Estimates, from a fitted model

Columns: ML-estimated thermal conductivity κ [W/(m K)]; ML-estimated volume modulus [GPa]
ZrCuSn: 15.7 100
Fe0.92Ni0.08O2.979Sr: 5.1 140
LaBi2Cu: 20.0 66
Ca4SnAs2P2Se7: 0.85 40
Zr2FeSi2S9: 1.66 46
AsS6Tl9: 0.416 20
Ru0.9Os0.1S2: 15.5 200
CoSc2O4: 6.8 180
CrSi4: 11.7 150
Sr2OF2: 3.90 77
MnAsO3: 3.07 80
FPbS3SbSr: 0.72 35
Ba1.008Mg0.984Fe0.005Mn0.0021K0.0009C2O6: 3.06 68
K3Bi2Br9: 0.331 14
Ce2Mo5O18: 1.84 51
KCoBi: 2.39 22